ML estimates for materials that may not exist (not first-principles results)

| Crystal | Space group | System | Method | Remark | Result |
|---|---|---|---|---|---|
| As2ScV | R-3m | - | ML-r2SCAN | - | modulus of rigidity (G) 64 GPa |
| amorphous Si83Ca12Ge5 oxynitride with 59% N | - | - | ML-r2SCAN with HSE06's shift | a learned potential made the glass; this method failed a lab check | estimated Tauc band gap 4.7 eV |
| P2Pd2Y | I4/mmm | Pd/Y site exchange, charge: 0 | ML-r2SCAN | - | antisite pair formation energy (nearby sites) 3.8 eV |
| CdMgTe2 | Pmc21 | antisite Mg on the Cd sublattice (Mg_Cd), under the most favorable growth conditions for the defect | ML-r2SCAN+rVV10 with HSE06 band edges | further charges may be stable | midgap formation energy 0.0 eV |